In place of calculations or measurements, all entries below give a machine-learned model's estimate of what the named method would yield. Some random noise has been added.

Modelling a nearest-neighbor Ru_i–S_Ge pair in zinc-blende Si0.5Ge0.5 (F-43m, #216, alloy in an ordered configuration) with ML-HSE06 hybrid DFT, one finds that the E_b for neutral defects (isolated defects minus complex) is about 1.6 eV.
Question: For the Al$_{i}$–Zr$_{Si}$ pair in zinc blende Si$_{0.5}$Ge$_{0.5}$ (F$\bar{4}$3m, No. 216, chemically ordered alloy), what is the pairing energy (positive if bound) for neutral pair from neutral constituents in ML-HSE06 hybrid DFT? Answer: about 3.0 eV.
Estimated total binding energy for the dopant-decorated vacancy Mg2AsV in diamond-cubic germanium (#227) (remark: all defects neutral) (ML-HSE06 hybrid DFT): 4.7 eV.
For the Ni_Si–C_Si complex in elemental silicon-I, the binding energy (positive if they attract) (between neutral defects) at the ML-HSE06 hybrid DFT level of theory is about -0.1 eV.
Note that the ML-HSE06 hybrid DFT total complex binding energy (summed formation energies of the neutral constituents minus that of the neutral cluster) for a vacant site bordered by three S in substitutional positions in diamond cubic Si (Fd-3m) is about 8.1 eV.
Within the ML-HSE06 hybrid DFT approximation, the binding energy (positive if they attract) (between neutral defects) for a Mn_Si-S_Ge pair in zinc-blende Si0.5Ge0.5 (an ordered alloy) takes the value 2.21 eV.
The table lists the ML-HSE06 hybrid DFT pairing energy (neutral defects, positive means attraction) for a Nb dopant on a Ge site complexed with Zn at an interstitial site in zinc-blende SiGe (F-43m, cubic, chemically ordered alloy) as about 1.70 eV.
System: a substitutional barium impurity adjacent to a substitutional vanadium impurity in diamond-cubic germanium (Fd-3m); functional: ML-HSE06 hybrid DFT; E_bind for neutral pair from neutral constituents (energy released on pairing): 2.3 eV.
Going by ML-HSE06 hybrid DFT, the binding energy Eb (positive if bound) for neutral pair from neutral constituents for the Al_Si-Sb_Ge complex in zincblende Si0.5Ge0.5 (alloy in an ordered configuration) should be 1.6 eV.
Property: binding energy of the complex (energy released on pairing) for neutral defects; system: B on a lattice site adjacent to Co on a lattice site in Ge; ML-HSE06 hybrid DFT value: 0.1 eV.
